# Values estimated by a neural network for possibly hypothetical materials

* Cd2HgMgTe4 (space group Pc): ML-r2SCAN+rVV10 predicted electronic band gap 1.19 eV
* Pd6Au5Mg (space group Cmmm): ML-r2SCAN meta-GGA predicted electronic band gap 0.00 eV
* BPdS3Ta (space group P21/m): ML-r2SCAN meta-GGA predicted electronic band gap 0.00 eV
* PaRu2Y2 (space group Immm): ML-r2SCAN meta-GGA predicted electronic band gap 0.00 eV
* C14F14MnN10 (space group P212121): ML-r2SCAN+rVV10 predicted electronic band gap 2.47 eV
* CuRuO3 (space group P2/m): ML-r2SCAN meta-GGA predicted electronic band gap 0.00 eV
* RbTlSn2Te3S3 (space group P-1): ML-r2SCAN+rVV10 predicted electronic band gap 1.21 eV
* W3Mn3B8 (space group Pmm2): ML-r2SCAN meta-GGA predicted electronic band gap 0.00 eV
* BSe16VW6 (space group Amm2): ML-r2SCAN meta-GGA predicted electronic band gap 0.64 eV
* Ba2Hf2Ni2O12Os (space group R3): ML-r2SCAN+U predicted electronic band gap 0.61 eV
* AlCFe3La (space group P6/mmm): ML-r2SCAN meta-GGA predicted electronic band gap 0.00 eV
* KMoP2S7 (space group C2): ML-r2SCAN+rVV10 predicted electronic band gap 1.88 eV